formula & space group & system & functional & remark & result \\
\hline
β-Al$_{1.25}$In$_{0.5}$Ga$_{0.25}$O$_3$/β-Al$_{0.5}$In$_{0.5}$GaO$_3$ heterojunction on a ($\bar{2}$01) β-AlGaO$_3$ substrate & - & - & an ML model of a dielectric-dependent hybrid + spin-orbit coupling & this method failed a lab check & valence band offset (β-Al$_{1.25}$In$_{0.5}$Ga$_{0.25}$O$_3$ relative to β-Al$_{0.5}$In$_{0.5}$GaO$_3$) -0.3 eV \\
Bi3O3N & Pnma & (110) surface, from the bulk band edges & ML-HSE & - & ionization potential (IP) 5.2 eV \\
KBaP & P$\bar{6}$2m & (30$\bar{3}$2)-oriented surface, from the bulk band edges & ML-r2SCAN+rVV10 & - & ionization potential (IP) 2.2 eV \\
RbInI$_2$ & R$\bar{3}$m & - & ML-r2SCAN+rVV10 & without LO-TO splitting & highest-frequency Γ mode without LO–TO splitting 112 1/cm \\